Approximate values: calculated results with some random noise added.

The predicted unrelaxed W_sep for the Cu (110)/ML HfS2 contact, using approximate r²SCAN+rVV10, is about 0.93 J m⁻².
In approximate r²SCAN, the segregation energy E_seg from the Al0.25Ga0.75N interior associated with Zn in place of Al or Ga at the interface of Al0.25Ga0.75N on GaN(0001) (2.85×10¹⁴ per cm²) is -0.2 eV.
Result for the Mg(OH)2/GaS vdW heterojunction (remark: this method failed a lab check: barrier for holes), approximate r²SCAN+rVV10 with HSE06 band edges level, valence band lineup (bottom layer measured from the top layer): about -1.19 eV.
The short answer is that the approximate r²SCAN vacancy formation energy E_f for vacancy-mediated W diffusion on the Ag sublattice in Ag (remark: The lowest form has the vacancy as far from the guest as the definition allows, so they may repel, and be kept together only by the definition) is about 0.55 eV.
The entry for the β-Ga1.25Al0.75O3/β-In0.5Al0.5GaO3 interface, coherently strained to (001)-oriented β-Ga2O3 (remark: this method failed a lab check: barrier for holes) records the approximate dielectric-dependent hybrid with spin–orbit coupling valence band lineup (first layer measured from the second layer) as -0.5 eV.
At the approximate HSE level, the double donor level (+2/+1) below E_c for a Ca–vacancy defect pair (Ca_{Ga}–V_{N}) in GaN is 2.27 eV.
